# Predictions of a model fitted to DFT

ML-r2SCAN run on Pt9Ni3Co5 in P-62m, No. 189 finished: C_abs/V of a small sphere in water (700–1350 nm) = 3.2 μm²/μm³
ML-r2SCAN run on ZnRh5Ga2 in Cmmm, No. 65 finished: crystal density = 11 g/cm³
ML-r²SCAN with HSE06 band edges run on CuAlSeS in Cc, F on S's site, in the growth that favours it most (remark: further charges may be stable) finished: defect formation energy at the valence band maximum (q = -1) = 4.5 eV
ML-r2SCAN run on Li6HfTi2N6 in P-31m, No. 162 finished: electron effective mass along c = 3 m_e
ML-r2SCAN run on In9Sn2GeAu6 in Pm, No. 6 finished: dielectric loss factor ε″ at 633 nm wavelength = 25
ML-r2SCAN run on Co2Ni3Sb in P63/m finished: dip reflectivity R_dip = 51 %
ML-r2SCAN run on Y2Ni3Ge in P63/mmc finished: −ε′/ε″ (633 nm) = 0.1
ML-r²SCAN shifted to the HSE06 gap run on Fr2TiF6 in C2/c finished: photovoltaic efficiency limit of a 0.5 μm film from direct optical transitions = 0 %
ML-r2SCAN run on Mn8SbPt3S4 in P63/mmc finished: magnetic moment per atom = 0.00 μB per atom
ML-r²SCAN with HSE06 band edges run on interface between RhPb2 and ZnO (10-10) (remark: this method failed a lab check) finished: hole barrier height = 2.5 eV
ML-r2SCAN run on Ca2ZrS4 in Cmmm, No. 65 finished: predicted logarithmic volume derivative of the minimum direct bandgap = 2.1 eV
ML-r2SCAN run on Ag3Ir3O11 in Pn-3, No. 201 finished: E-modulus = 193 GPa
ML-r²SCAN with HSE06 band edges run on interface between Y5Ge3 and H-terminated diamond (111) (remark: this method failed a lab check) finished: hole barrier height = 1.5 eV
ML-r2SCAN run on Zr3Ni4Zn4 in Immm, No. 71 finished: plasma frequency along the direction where it is highest = 4.9 eV
ML-HSE06 run on InPO4 in C2/m finished: index of refraction = 1.7
ML-r²SCAN shifted to the HSE06 gap run on HgVPuO6 in P-31c finished: V-number = 8
ML-r2SCAN run on Mg5PtZn2 in I4/mcm, No. 140 finished: 633 nm reflectance = 82 %
ML-r²SCAN with spin–orbit coupling run on TaFeOsAl in F-43m, No. 216 finished: r2SCAN-calculated gap including spin-orbit effects = 0.3 eV
ML-r2SCAN run on YbInGaCo2Pt3 in Amm2, No. 38 finished: crystal binding energy relative to isolated atoms = 4.8 eV/atom
ML-r2SCAN run on Th2O(AsO4)2 in Cmce, No. 64 finished: highest polar LO phonon frequency = 1009 1/cm
ML-r2SCAN run on K6Ca9Ge3S2O11 in P-1 finished: volume = 20 Å³ per atom
ML-r2SCAN run on CrFe2B2 in I4/mmm finished: transverse contraction ratio = 0.24
ML-r²SCAN+rVV10 run on hexagonal TaB2 (0001) on top of antiperovskite K3OI (110) finished: shortest interfacial contact distance = 3.1 Å
ML-r²SCAN+D4 run on InYI4 in C2/m, No. 12 finished: predicted direct gap E_g^dir = 1.4 eV